I-42d ZnGeP2(110) on P63/mmc Ru(0001), fit 2 | ML-r2SCAN+rVV10 (remark: this method failed a lab check) | work per unit area to separate the interface into two free surfaces 3.08 J m⁻²
α-Po(100) with a fcc Pt(100) overlayer | ML-r2SCAN+rVV10 (remark: this method failed a lab check) | work per unit area to separate the interface into two free surfaces 2.64 J m⁻²